Estimated by a model fitted to DFT

compound, functional, remark, W_sep [J/m²]
BaTe2(100) covered by Re(10-10), surrogate r2SCAN+rVV10, this method failed a lab check: work of separation, 1.98